ML-r2SCAN+rVV10 gives glassy Ge₂₃As₆Se₇₁ (remark: a learned potential made the glass) a density of 4.14 g/cm³.
ML-r2SCAN+rVV10 gives glassy 58SiO₂–13.6Al₂O₃–20.5ZrO₂–8MgO (mol%) (remark: a learned potential made the glass) a density of 3.05 g/cm³.
ML-r2SCAN+rVV10 gives amorphous Zr63Mg37 oxynitride with 51% N (remark: a learned potential made the glass) a density of 4.76 g/cm³.
ML-r2SCAN+rVV10 gives glassy 73.4SiO₂–14.2Na₂O–4.1B₂O₃–8.3BaO (mol%) (remark: a learned potential made the glass) a density of 2.58 g/cm³.